In place of calculations or measurements, all entries below give a machine-learned model's estimate of what the named method would yield. Some random noise has been added.

Applied to Sn(100) on VC(110) (rock salt structure) with 9.6 Si atoms per square nanometre between them (remark: this method has passed no lab check, and failed one on pairs that react), ML-r²SCAN+rVV10 gives the relaxed separation work (lower of the values for leaving the impurity on the film or on the substrate) as about 1.4 J m-2.
For a system consisting of F on O's site next to Si on Ce's site in ceria (CeO2) (Fm-3m), the ML-HSE06 binding energy Eb (isolated defects minus complex) for neutral defects is 0.99 eV.
In this work, the association energy (energy cost of separating the pair) for neutral defects for a boron interstitial adjacent to a boron interstitial in cubic O3Sc2 (Ia-3) at the ML-HSE06 level is about 1.08 eV.
Entry for Os(0001) in contact with VB(111) (CrB structure) across an interface containing 1.2e15 H atoms per square centimetre (remark: not checked against measurements): ML-r2SCAN relaxed adhesion energy (work per area to split the interface, minimized over which surface keeps the impurity) = 2.5 J m-2.
